Machine-learning estimates, not calculations

crystal	theory	remark	W$_{sep}$ [J m⁻²]
Fm-3m Au(111) on P63/mmc Li3As(0001)	ML-r2SCAN+rVV10	this method failed a lab check: work of separation	1.16
Cmcm ZrSi2(021) on Pnma PbBr2(001)	ML-r2SCAN+rVV10	this method failed a lab check: work of separation	0.47
orthorhombic Zr$_{3}$AlN(021) deposited on cubic HoTe(100)	ML-r2SCAN+rVV10	-	1.84
P4/mmm NbIr(110) on F-43m SiC(110)	ML-r2SCAN+rVV10	this method failed a lab check: work of separation	4.25
orthorhombic HfSi(210) deposited on cubic LaSn$_{3}$(110)	ML-r2SCAN+rVV10	-	1.57
cubic SrTl(110) deposited on hexagonal Cr$_{2}$AlC(10$\bar{1}$0)	ML-r2SCAN+rVV10	-	1.48
rhombohedral MoB$_{2}$(01$\bar{1}$2) deposited on hexagonal Ru(0001)	ML-r2SCAN+rVV10	-	4.15
Ti(0001) on VC(110)	ML-r2SCAN+rVV10	this method has passed no lab check, and failed one on pairs that react	5.91
tetragonal TaRu(110) deposited on cubic MgS(100)	ML-r2SCAN+rVV10	this method failed a lab check: work of separation	1.64
Rh(111) on LaInO$_{3}$(100)	ML-r2SCAN+rVV10	this method failed a lab check: a work of adhesion's change between two substrates	1.87
Cmcm ScGe2(001) on P-3m1 Sb2Te(0001)	ML-r2SCAN+rVV10	-	0.77
TiO$_{2}$(100) (P4$_{2}$/mnm) deposited on tetragonal ZnCN$_{2}$(100)	ML-r2SCAN+rVV10	-	0.46
cubic CoAl(110) deposited on cubic MgPd(100)	ML-r2SCAN+rVV10	-	3.4
monoclinic Sr$_{2}$Ru$_{3}$O$_{10}$(100) deposited on orthorhombic Cu$_{2}$HgSiS$_{4}$(010)	ML-r2SCAN+rVV10	this method failed a lab check: work of separation	0.51
cubic NbRh$_{3}$(110) deposited on cubic Li$_{2}$AgSb(110)	ML-r2SCAN+rVV10	this method failed a lab check: work of separation	2.73
Li(110) on Ta$_{2}$Si(101)	ML-r2SCAN+rVV10	this method has passed no lab check, and failed one on pairs that react	2
orthorhombic Zn$_{2}$PN$_{3}$(100) deposited on cubic CaF$_{2}$(110)	ML-r2SCAN+rVV10	-	0.84
orthorhombic ZrGe$_{2}$(010) deposited on orthorhombic SiS$_{2}$(010)	ML-r2SCAN+rVV10	this method failed a lab check: work of separation	0.97
hexagonal Ta$_{2}$AlC(0001) deposited on monoclinic SrAl$_{4}$O$_{7}$(100)	ML-r2SCAN+rVV10	this method failed a lab check: work of separation	1.86
cubic HfN(100) deposited on rhombohedral YOF(0001)	ML-r2SCAN+rVV10	this method failed a lab check: work of separation	1.15
Cmcm ZrSi2(021) on Fddd Sc2Se3(001)	ML-r2SCAN+rVV10	this method failed a lab check: work of separation	0.95
trigonal Pr$_{2}$O$_{3}$(0001) deposited on triclinic Bi$_{4}$O$_{7}$(010)	ML-r2SCAN+rVV10	-	1.26
orthorhombic Sr$_{2}$Ge(100) deposited on orthorhombic NdBO$_{3}$(101)	ML-r2SCAN+rVV10	-	1.21
orthorhombic Cu$_{2}$GeTe$_{3}$(010) deposited on orthorhombic ZrPtGe(001)	ML-r2SCAN+rVV10	-	1.57